Learned estimates of DFT results

The Si<sub>Ge</sub> defect in tetragonal GeS<sub>2</sub> (P4<sub>2</sub>/nmc, no. 137) was studied in ML-DFT-HSE06 (remark: further charges may be stable), where its transition level above valence band (0/-1) equals 2.26 eV.